Values estimated by a neural network for materials that may not exist.

Q: What does ML-r2SCAN, quasi-harmonic to first order give for Mg2In3AlO8 (P-1)?
A: The average linear CTE at 300 K (r2SCAN) is 6.5 ppm/K.

Q: What does ML-r2SCAN+rVV10 with HSE06 band edges give for ZnGeN2(010) [Pna2_1] deposited on CdCN2(01-12) [R-3m]?
A: The band offset VBM(film) − VBM(substrate) is -0.11 eV.

Task: estimate the ML-r2SCAN+rVV10 result for Ga2TeS2 (I4_1md) (temperature: 300 K).
Answer: isotopically pure lattice thermal conductivity 4.7 W/(m K)

Task: estimate the ML-HSE06 result for a tantalum dopant on a hafnium site in RbHfF5 (Cmce) (remark: further charges may be stable).
Answer: acceptor ionization energy (0/-) 8.40 eV

Task: estimate the ML-r2SCAN+rVV10 result for amorphous Al62La21Nb17 oxide (remark: a learned potential made the glass).
Answer: modulus of elasticity 112 GPa

Task: estimate the ML-r²SCAN result for Lu2Li3Si5 (P4/mnc).
Answer: estimated band-gap energy 0.00 eV

Task: estimate the ML-r2SCAN+rVV10 result for P9H15ClN2O3 (P21).
Answer: CBM effective mass 6.8 m_0

Task: estimate the ML-r²SCAN result for KAgBi2F12 (R-3).
Answer: low-frequency dielectric constant 6.46

Task: estimate the ML-r2SCAN+rVV10 result for bilayer CuBr (remark: this method failed a lab check).
Answer: interlayer separation energy 0.279 J/m2

Task: estimate the ML-r²SCAN result for the interface between NbPd3 and GaAs(001).
Answer: energy per unit interface area 0.60 J/m2

Q: What does ML-r²SCAN give for Nb12Co8Ir3Rh (P4mm)?
A: The bulk modulus K is 215 GPa.

Q: What does ML-r2SCAN+rVV10 give for Si0.82Te0.18O1.607N0.262 glass (remark: a learned potential made the glass)?
A: The formation energy E_f is -2.39 eV atom⁻¹.

Task: estimate the ML-r²SCAN result for TiNbAuGa (Pmmm).
Answer: formation enthalpy -0.40 eV atom⁻¹

Q: What does ML-HSE06 give for the MnSeO3 (0 0 1) surface (C2/c) (from the bulk band edges)?
A: The valence band maximum below the vacuum level is 6.28 eV.

Task: estimate the ML-r2SCAN+rVV10 with HSE06 band edges result for the Nb2O5(100)–Au(001) interface.
Answer: n-type barrier height 0.42 eV

Task: estimate the ML-r2SCAN+rVV10 with HSE06 band edges result for HfGeO4(112) [I4_1/a] deposited on AlNbO4(001) [C2/m].
Answer: band offset VBM(film) − VBM(substrate) -0.02 eV

Q: What does ML-r²SCAN give for Ba2Ga7B3Rh (Ama2)?
A: The formation enthalpy is -0.36 eV atom⁻¹.

Task: estimate the ML-r²SCAN result for IrAl on amorphous ZrO2 (remark: a learned potential made the glass).
Answer: unrelaxed interfacial separation energy per unit area 2.71 J/m2

Q: What does ML-r²SCAN give for CsSrCaNb3O10 (P4/mmm)?
A: The mh is 2.85 m_0.

Q: What does ML-r2SCAN with HSE06's shift give for Hf0.57Al0.23Zr0.13La0.07O1.715N0.09 glass (remark: a learned potential made the glass; this method failed a lab check)?
A: The estimated optical band gap Eg from the Tauc plot is 4.70 eV.

Task: estimate the ML-r²SCAN result for a neutral Bi vacancy in Bi6MoO12 (R-3) (Bi-rich).
Answer: energy of formation 4.83 eV

Task: estimate the ML-r2SCAN+rVV10 with HSE06 band edges result for As2Te3(001) [C2/m] deposited on Ga2AsP(001) [P-4m2] [zincblende (100)].
Answer: band offset VBM(film) − VBM(substrate) -0.05 eV

Q: What does ML-r²SCAN give for Ta3O6N (Cm) (temperature: 300)?
A: The mean κ_lat at 300 K with no phonon–isotope scattering (r2SCAN phonon BTE) is 5.9 W/(m K).

Task: estimate the ML-r²SCAN result for W73Zr17N10 glass (remark: a learned potential made the glass).
Answer: formation energy E_f 0.16 eV atom⁻¹

Q: What does ML-r²SCAN give for Tl2Cr2O7 (P2_1/c)?
A: The ε∞ is 4.33.

Task: estimate the ML-r²SCAN result for W73Al23Nb4 glass (remark: a learned potential made the glass; the modulus is about 15% above a fully relaxed glass's).
Answer: modulus of elasticity 209 GPa

Task: estimate the ML-r2SCAN, quasi-harmonic to first order result for Nb5Cr4Mn (P4/mmm).
Answer: average linear CTE at 300 K (r2SCAN) 7.2 ppm/K

Q: What does ML-r2SCANh give for Si2GeMo2O12 (C2/c)?
A: The formation enthalpy is -2.30 eV atom⁻¹.

Q: What does ML-r2SCAN+D4 give for AgBi(SO4)2 (R-3)?
A: The estimated band-gap energy is 4.01 eV.

Q: What does ML-r²SCAN give for KNa4CuO2Se (P4/mmm)?
A: The mh is 6.8 m_0.

Task: estimate the ML-HSE06 + spin-orbit coupling result for an InPSb (Sb fraction 0.3125)/AlAsSb (Sb fraction 0.125) heterostructure, (110) orientation, at the in-plane lattice constant of AlAs0.5Sb0.5 (remark: this method failed a lab check).
Answer: band offset CBM(second layer) − CBM(first layer) 0.48 eV

Q: What does ML-HSE06 + spin-orbit coupling give for an Al0.375Ga0.625P0.5Sb0.5/Al0.6875Ga0.3125As0.5P0.5 heterostructure, (110) orientation, at the in-plane lattice constant of GaAs (remark: this method failed a lab check)?
A: The band offset VBM(first layer) − VBM(second layer) is 0.84 eV.